1. Nb4NiC2 in Cmcm: ML-r²SCAN CIE L* 76.8
2. In6Sn2OS in Fm-3m: ML-r²SCAN CIE L* 85.5
3. Y2Ti3CdCN3 in P4/mmm: ML-r²SCAN CIE L* 70.9
4. NbTb6Ge in P4/mmm: ML-r²SCAN CIE L* 78.6
5. Y2Au2Sn in P4_2/mnm: ML-r²SCAN CIE L* 81.4
6. La4Sc2GaRuPt in Cm: ML-r²SCAN CIE L* 78.8
7. Mg4Co5Al in C2221: ML-r²SCAN CIE L* 79.2
8. BaAg2BS4 in I-42m: ML-r²SCAN CIE L* 40.0
9. Fe4Mn5Cu in P4/mmm: ML-r²SCAN CIE L* 79.0
10. Ca4Ru3O10 in Cmce: ML-r²SCAN CIE L* 49.5
11. HfZr2Cu in P4/mmm: ML-r²SCAN CIE L* 82.0
12. Hf3Ni4Ga4 in I-43m: ML-r²SCAN CIE L* 77.7
13. YCu6O8Cl in Fm-3m: ML-r²SCAN CIE L* 58.7
14. V5SnAsC3 in R-3m: ML-r²SCAN CIE L* 76.8
15. KSr5Ti6C4O7 in P2_1/m: ML-r²SCAN CIE L* 53.7
16. Ta2Hf6Ir in Fm-3m: ML-r²SCAN CIE L* 78.2
17. SrTaNi in P4/nmm: ML-r²SCAN CIE L* 72.4
18. Nb3SbS6 in Amm2: ML-r2SCAN+rVV10 CIE L* 67.9
19. Ca7Ag2In in Pm: ML-r²SCAN CIE L* 84.9
20. Rh2ZnB2 in I4/mmm: ML-r²SCAN CIE L* 72.2
21. ZrV6In6 in P6/mmm: ML-r²SCAN CIE L* 76.4
22. ordered Sn2P0.5As2.5 in I4/mmm: ML-r²SCAN CIE L* 90.8
23. BaIrAuP2 in P4/nmm: ML-r²SCAN CIE L* 68.3
24. Y2Zn2Al3 in Cmcm: ML-r²SCAN CIE L* 80.0